ML estimates:

We ran ML-r2SCAN+rVV10 on RbTlH4Os2Cl16 (P-1) and found that its effective mass of electrons is 7.1 m_0.
We ran ML-r2SCAN+U on LaYCo2O6 (P42/nmc) and found that its effective mass of electrons is 0.95 m_0.
We ran ML-r2SCAN+rVV10 on RbYHgSe<sub>3</sub> (Cmcm) and found that its effective mass of electrons is 0.263 m_0.
We ran ML-r2SCAN+U on AlCr3RhO12 (R-3) and found that its effective mass of electrons is 4.1 m_0.
We ran ML-r2SCAN meta-GGA on NaAu(N3)4 (C2/c) and found that its effective mass of electrons is 4.0 m_0.
We ran ML-r2SCAN+rVV10 on monoclinic CsRbS₄Sb₂ (C2, No. 5) and found that its effective mass of electrons is 0.77 m_0.
We ran ML-r2SCAN+U on LaCrF<sub>6</sub> (Fm-3m) and found that its effective mass of electrons is 3.8 m_0.
We ran ML-r2SCAN meta-GGA on NaAgCoF<sub>4</sub> (Imma) and found that its effective mass of electrons is 0.59 m_0.